Estimates, from a fitted model

The ML-estimated band gap shown by Ag$_2$ZrF$_2$S$_2$O$_6$ is 3.74 electron-volts.

The ML-estimated band gap shown by KAl$_{0.29}$Te$_{1.71}$O$_6$ (Fd$\bar{3}$m, no. 227) is 1.65 electron-volts.

The ML-estimated band gap shown by ZnAsBrO$_2$ is 3.71 electron-volts.

The ML-estimated band gap shown by Na3LiY2S5 is 3.05 electron-volts.

The ML-estimated band gap shown by Li$_{0.12}$Cs$_{3.88}$HgSe$_4$HO$_{0.5}$ is 1.79 electron-volts.

The ML-estimated band gap shown by Rb2Al2Se7 is 1.43 electron-volts.

The ML-estimated band gap shown by Fe$_{0.97}$Pb$_{0.03}$BiSe$_3$O$_9$ is 2.97 electron-volts.

The ML-estimated band gap shown by FeSbP is 0.63 electron-volts.

The ML-estimated band gap shown by MnTm$_2$S$_4$ is 2.46 electron-volts.

The ML-estimated band gap shown by ZrTiCu0.96Co0.04O5 is 2.19 electron-volts.

The ML-estimated band gap shown by GeTe$_{0.4}$S$_{0.6}$ is 1.53 electron-volts.

The ML-estimated band gap shown by BaDy2Se4 is 2.00 electron-volts.

The ML-estimated band gap shown by the barium magnesium fluoride Ba$_{0.97}$Mg$_{0.03}$F$_2$ is 10.39 electron-volts.

The ML-estimated band gap shown by As2Sr2Te is 1.49 electron-volts.

The ML-estimated band gap shown by Rb0.4K0.6PrS2 is 3.50 electron-volts.

The ML-estimated band gap shown by TeOsGe is 0.38 electron-volts.